| crystal | space group | case | method | energy cost of swapping two nearby atoms [eV] |
|---|---|---|---|---|
| Mo3PtB3 | Cmcm | Mo and Pt on each other's sites, charge: 0 | ML-DFT (r2SCAN) | 1.70 |
| ZrIn2 | #63 | In_Zr + Zr_In antisite pair, charge: 0 | ML-DFT (r2SCAN) | 1.81 |